Machine-learning estimates, not calculations

estimated r²SCAN+rVV10 predicts that hexagonal Be (0001)/rock-salt TbAs (100) has an ideal work of separation (W_sep) of 1.5 J m⁻². estimated r²SCAN+rVV10 gives NiAl (110) on TaN-terminated ε-Fe2N-structured Ta₂N (11−21) (remark: this method has passed no lab check, and failed one on pairs that react) a separation work of 3.4 J m⁻². estimated r²SCAN+rVV10 predicts that P4/nmm ZrS(001) on Pmmn Cu3Ge(001) has an ideal work of separation (W_sep) of 1.2 J m⁻². estimated r²SCAN+rVV10 predicts that cubic SrTl (100)/α-Ti₃AlC₂ (0001) has an ideal work of separation (W_sep) of 2.6 J m⁻². estimated r²SCAN+rVV10 gives cubic ZrRh₃ (100)/cubic TbHg (100) an ideal work of separation (W_sep) of 4.1 J m⁻². estimated r²SCAN+rVV10 gives L12 ScRh₃ (100)/rhombohedral As (0001) an ideal work of separation (W_sep) of 2.7 J m⁻². estimated r²SCAN+rVV10 predicts that NaCl-type NdTe (100)/WC-type MoP (10-10) has an ideal work of separation (W_sep) of 2 J m⁻². estimated r²SCAN+rVV10 gives I4/mmm ZrAl3(001) on Fm-3m SrF2(110) (remark: this method failed a lab check: work of separation) an ideal work of separation (W_sep) of 0.6 J m⁻². estimated r²SCAN+rVV10 predicts that hexagonal HfB₂ (10-11)/rhombohedral LaAlO₃ (11-20) (remark: this method failed a lab check: work of separation) has an ideal work of separation (W_sep) of 2 J m⁻². estimated r²SCAN+rVV10 predicts that orthorhombic Rb₂S₃ (010)/tetragonal Sr₃Ti₂O₇ (001) has an ideal work of separation (W_sep) of 0.4 J m⁻². estimated r²SCAN+rVV10 gives hexagonal PdTe (10-10)/rhombohedral RbHoS₂ (10-14) (remark: this method failed a lab check: work of separation) an ideal work of separation (W_sep) of 0.4 J m⁻². estimated r²SCAN+rVV10 gives orthorhombic CaAg (001)/trigonal IrGe₄ (10-11) an ideal work of separation (W_sep) of 1.9 J m⁻².